Surrogate-model predictions

compound  space group  system  functional  result
corundum (Al2O3)  -  In in place of one Al atom next to Mo in place of one Al atom  ML-estimated HSE06  binding energy (positive if they attract) (In_Al(-2) + Mo_Al(-1) → In_Al–Mo_Al(-3)) 0.55 eV
4H-SiC  -  single Mg atom replacing Si and interstitial Na side by side  ML-estimated HSE06  pair binding energy at total charge +1 0.52 eV
wurtzite GaN  -  P on N's site next to interstitial C  surrogate HSE06  charge-neutral pair binding energy 0.42 eV
α-quartz SiO2  -  single Fe interstitial as a nearest neighbour of P at a site normally held by Si  ML-HSE06  binding energy (positive if they attract) (between neutral defects) 1.28 eV
monoclinic HfO2  -  1NN complex of F on the O sublattice with Te at a site normally held by O  ML-predicted HSE06  association energy for F_O(+1) + Te_O(+2) → F_O–Te_O(+3) 0.03 eV
β-Ga2O3  C2/m  Be at an interstitial site in the first coordination shell of one C atom in place of a host O atom  ML-HSE06  binding energy of the pair in charge state +6 -2.06 eV
germanium  -  Mn_i-Mn_i complex  ML-estimated HSE06  binding energy for E_F pinned at mid-gap 0.79 eV
zinc-blende GaAs  F-43m  Sn on Ga's site next to interstitial K  ML-HSE06  binding energy at E_F = mid-gap -0.28 eV
h-BN  P63/mmc  Be substituting for B as a nearest neighbour of W on the B sublattice  surrogate HSE06  charge-conserving binding energy for Be_B(-1) + W_B(+1) → Be_B–W_B(0) 1.23 eV